Formula; Space group; System; Theory; Remark; Result
RaSr2Y6O12; P-6; -; ML-r2SCAN; without LO-TO splitting; ω_max(Γ) 614 cm-1
Zr₂LiSb₂P₃O₁₅; Pm, No. 6; -; ML-r2SCAN; without LO-TO splitting; ω_max(Γ) 1169 cm-1
P63/mmc Zr(0001) on R3m GeTe(11-20); -; -; ML-r2SCAN+rVV10; this method failed a lab check; work per unit area to separate the interface into two free surfaces 2.7 J/m^2
NbLaSr₂N₄; Pmn2₁, No. 31; -; ML-r2SCAN; -; high-frequency relative permittivity 5.5
Np₃Li₆K₃S₈O₄; P2/m, No. 10; -; ML-r2SCAN; -; effective mass (holes) 5 m₀
Fe₇Cu₃Te₁₄As₂Pd₁₁(001) surface; P4/nmm, No. 129; -; ML-r2SCAN; -; surface energy 0.3 J/m^2
film of CuGa₂ on GaN(101̄0); -; -; ML-r2SCAN with HSE06 band edges; this method failed a lab check; Schottky barrier Φn 1.0 eV
Ga₇Ag₁₆YB₈O₃₂; I4̄, No. 82; -; ML-HSE06; -; estimated bandgap 1.8 eV
melt-quenched amorphous Te₆₁Ga₂₆Sb₁₃; -; -; ML-r2SCAN with HSE06's shift; "a learned potential made the glass; this method failed a lab check"; estimated E_Tauc 0.8 eV
AuNiMg₂; P4/mmm, No. 123; -; ML-r2SCAN; -; plasma frequency ωp 6.9 eV
PtBe4Al; F-43m; (100) surface; ML-r2SCAN; -; surface energy 1.8 J/m^2
Mn₂Sr₂P₂O; C2/m, No. 12; -; ML-r2SCAN and PBEsol+U; -; low-frequency dielectric constant 17
La3Hg; P63/mmc; -; ML-PBEsol; -; G-modulus 14 GPa
a-In₂O₃/GaAs; -; -; ML-r2SCAN with hybrid band edges; "a learned potential made the glass; this method failed a lab check"; CBO (barrier for electrons) -1.4 eV
Fe₃In₃LaCaO₁₂(112̄2) surface; P6₃/mmc, No. 194; -; ML-r2SCAN+U; -; VBM depth below vacuum 5.3 eV
Y4S3; R-3m; -; ML-r2SCAN+rVV10; -; plasma frequency ωp 2.5 eV
AlAs0.9375P0.0625/AlAs0.25P0.75 on GaP0.75Sb0.25(001); -; -; ML-HSE06 with spin–orbit coupling; this method failed a lab check; hole barrier from AlAs₀.₉₃₇₅P₀.₀₆₂₅ into AlAs₀.₂₅P₀.₇₅ 0.3 eV
Hg0.0625Cd0.75Mg0.1875Se0.3125Te0.6875/MgSe0.75Te0.25 on MgS0.125Te0.875(001); -; -; ML-HSE06 with spin–orbit coupling; this method failed a lab check; hole barrier from Hg₀.₀₆₂₅Cd₀.₇₅Mg₀.₁₈₇₅Se₀.₃₁₂₅Te₀.₆₈₇₅ into MgSe₀.₇₅Te₀.₂₅ 0.7 eV
Fe₃Cu₂S₃; Pnnn, No. 48; -; ML-r2SCAN+D4; -; bulk modulus B 64 GPa
CdTlCsTe₂Se; P1̄, No. 2; -; ML-r2SCAN+rVV10; -; E_f -0.7 eV per atom
InGeSiP; P6₃, No. 173; neutral vacant Ge site, Ge-rich; ML-r2SCAN+rVV10; -; defect formation energy 2.5 eV
melt-quenched amorphous Se₆₇Te₁₅Ge₉Sb₉; -; -; ML-r2SCAN+D3; a learned potential made the glass; E_form 0.0 eV per atom
UEuSiS₄; P2₁/m, No. 11; -; ML-r2SCAN; -; G-modulus 24 GPa
Ni₁₂Co₃ZrSb₂H₄; P3m1, No. 156; -; ML-r2SCAN; -; estimated bandgap 0.0 eV